Rough figures, taken from calculations and perturbed at random.

According to approximate r2SCAN with HSE06 band edges, the hole barrier for c-BN (110) with a Ti2AlC overlayer (remark: this method failed its lab check) equals about 2.9 eV.
Note that the approximate r²SCAN top of the highest hop in which the guest moves for vacancy-mediated Cl diffusion on the Se sublattice in zincblende zinc selenide (F-43m, triply positive) (remark: The guest and the vacancy have formal charges of one sign, so they may repel, and be kept together only by the definition) is about 0.63 eV.
Evaluating the electron barrier from the first layer into the second for the Al0.625Ga0.375As/AlAs0.9375P0.0625 heterojunction grown on GaAs(110) with approximate HSE06 with spin–orbit coupling gives about -0.1 eV.
Next is the Mo3Te4 (01-12) (R-3)/Ag3PSe4 (110) (Pmn2_1) interface (remark: this method failed a lab check: a barrier's change between two metals on one substrate), where approximate r2SCAN+rVV10 with HSE06 band edges puts the hole barrier at about 0.83 eV.
The entry for a defect pair of a Sc dopant on a Hf site and an Al dopant on a Zr site (Sc_Hf–Al_Zr) in ordered Hf0.5Zr0.5O2 (Pc, ordered arrangement of the alloy atoms) (remark: the host may rearrange around Al_Zr–Sc_Hf(0); Al_Zr–Sc_Hf can rearrange into a lower defect) records the approximate HSE binding energy (positive if they attract) (between neutral defects) as 0.71 eV.
For the binding energy (positive if they attract) (Fermi level at the valence band's top) of a defect pair of a Sn dopant on a Zn site and a Mg dopant on a Zn site (Sn_Zn–Mg_Zn) in wurtzite zinc oxide, approximate HSE yields -0.23 eV.
Note that the approximate HSE binding energy (positive if they attract) (between neutral defects) for a defect pair of a W dopant on a Hf site and an Al dopant on a Hf site (W_Hf–Al_Hf) in ordered Hf0.5Zr0.5O2 (Pc, ordered arrangement of the alloy atoms) is about 2.82 eV.
Checked the approximate r²SCAN lowest energy found relative to the nearest pair (charge -2, 4.7 Å apart) for Te on As's site next to a vacancy of Ga in zinc-blende GaAs (F-43m) and got 0.52 eV.
The approximate HSE number for the binding energy (positive if they attract) (Ga_Si(-1) + Ga_Si(-1) → Ga_Si–Ga_Si(-2)) of a defect pair of a Ga dopant on a Si site and a Ga dopant on a Si site (Ga_Si–Ga_Si) in α-quartz silica is about -0.94 eV.
With exchange and correlation described by approximate HSE, the metastable transition level above valence band (+4/+3) for a defect pair of the O vacancy and a N dopant on an O site (V_O–N_O) in hafnium oxide (Pca2_1) (remark: a level of N_O–v_O may be missing) is about 0.54 eV.
Going by approximate HSE, the metastable transition level below conduction band (+1/0) for Ti on In's site next to interstitial O in bixbyite In2O3 (Ia-3) should be 0.2 eV.
If you need the upper bound on the migration barrier (within the (0 0 1) plane) for vacancy-mediated Ni diffusion on the Ti sublattice in C54 titanium disilicide (Fddd), approximate r²SCAN gives about 3.6 eV.
For Te replacing N at the interface between Al0.25Ga0.75N and the GaN(0001) substrate (2.85×10¹⁴/cm²), we find the approximate HSE shift of the band offsets (Al0.25Ga0.75N less GaN) to be about 0.1 eV.
For the B_Si point defect with 3 Ti, 2 Ge and 2 Si neighbours in amorphous Ti0.50(Si,Ge)0.50 at its contact with the Si0.5Ge0.5 substrate (site 4 of sample 4), the segregation energy from the bulk expected from approximate r2SCAN (Ansatz, on VASP's structure) is -0.60 eV.
Evaluating the electron barrier for GaN (0001) with a HfMo2 overlayer (remark: this method failed its lab check) with approximate r2SCAN with HSE06 band edges gives 2.33 eV.
The approximate r2SCAN with HSE06 band edges functional places the hole barrier for Si (110) with a Zr5Te4 overlayer (remark: this method failed its lab check) at 0.67 eV.
